ML-r2SCAN with HSE06 band edges predicts that a Re2P/Si(111) Schottky contact, with segregated P (remark: this method failed a lab check) has an electron barrier of 0.39 eV. ML-r2SCAN with HSE06 band edges predicts that a ScAu/4H-SiC(0001) Schottky contact (remark: this method failed a lab check) has an electron barrier of 1.47 eV.